Estimated by a model fitted to DFT

[ML-predicted hybrid DFT (HSE06)] bixbyite In2O3 (Ia-3), Al on In's site next to interstitial N (remark: shallow levels aren't counted): transition level ε(0/-1) measured from the VBM = 2.44 eV